Estimated by a model fitted to DFT

Na(100) [Im-3m]/Th(111) [Fm-3m] by ML-estimated r2SCAN+rVV10 => work of separation W_sep 0.74 J/m²
Ni(111) [Fm-3m]/Co(10-11) [P63/mmc] by ML-estimated r2SCAN+rVV10 => work of separation W_sep 4.26 J/m²
Pd4S(100) [P-421c]/TcP3(100) [Pnma] by ML-estimated r2SCAN+rVV10 (remark: this method failed a lab check: work of separation) => work of separation W_sep 3.19 J/m²
CoF2(101) [P42/mnm]/BaS(100) [Fm-3m] by ML-estimated r2SCAN+rVV10 => work of separation W_sep 0.83 J/m²
NbSe2(0001) [P63/mmc]/Co2MnSn(100) [Fm-3m] by ML-estimated r2SCAN+rVV10 => work of separation W_sep 2.11 J/m²
Rb3AuO(100) [Pm-3m]/ZnO(11-20) [P63mc] by ML-estimated r2SCAN+rVV10 => work of separation W_sep 1.13 J/m²
Cu3TaS4(110) [P-43m]/Y2O3(110) [Ia-3] by ML-estimated r2SCAN+rVV10 => work of separation W_sep 1.04 J/m²
V(100) [Im-3m]/Cu2ZnGeS4(110) [I-42m] by ML-estimated r2SCAN+rVV10 (remark: this method failed a lab check: work of separation) => work of separation W_sep 2.97 J/m²
RuAl(100) [Pm-3m]/Sr3BiN(110) [Pm-3m] by ML-estimated r2SCAN+rVV10 (remark: this method failed a lab check: work of separation) => work of separation W_sep 2.26 J/m²
Al(111) deposited on fluorite-type CeO2(110) by ML-estimated r2SCAN+rVV10 (remark: this method failed a lab check: a work of adhesion's change between two substrates) => work of separation W_sep 1.89 J/m²
Pd7Se4(110) [P21212]/Cu3Sn(001) [Pmmn] by ML-estimated r2SCAN+rVV10 => work of separation W_sep 2.1 J/m²
KCl(110) [Fm-3m]/CdTe(110) [F-43m] by ML-estimated r2SCAN+rVV10 => work of separation W_sep 0.49 J/m²